Output of a DFT surrogate

Compound	Space group	Case	Functional	Remark	Result
triclinic KMn(SeO4)2	No. 2	-	ML-r2SCAN	-	static permittivity 7.9
tetragonal Cs2CdTiO4	No. 82	-	ML-r2SCAN	-	shear modulus 15.2 GPa
orthorhombic Sc6MnNi	No. 62	Sc–Mn antisite pair, charge: 0	ML-r2SCAN	-	energy to exchange two nearby atoms 0.91 eV
indium phosphide/Ga0.25Al0.75As interface on InP(001)	-	-	ML-HSE06 + SOC	this method failed a lab check	electron barrier from the first layer into the second 0.40 eV